Predictions of a model fitted to DFT for known or invented materials (not first-principles results)

We ran ML-DFT-r2SCAN on GaN(0001) covered by ZrRuSi and found that its specific interface energy γi is 0.42 J/m².